Crystal	Functional	Remark	n-type Schottky barrier height [eV]
Cmcm YGe3(010) on Fd-3m C(100)	ML-r2SCAN+rVV10 with HSE06 band edges	this method failed a lab check	4.46
body-centered cubic W(111)/ZnO(10-10) interface	ML-r2SCAN+rVV10 with HSE06 band edges	this method failed a lab check	-0.07
Al(100)/KZnF3(100) interface, coincidence cell 2	ML-r2SCAN+rVV10 with HSE06 band edges	this method failed a lab check	2.04
TiSi(110)/LaSF(001) interface	ML-r2SCAN+rVV10 with HSE06 band edges	this method failed a lab check	-0.11